According to ML-r2SCAN+rVV10, Rb2CdCl2F2 in I4/mmm has a shear modulus of 14.7 GPa.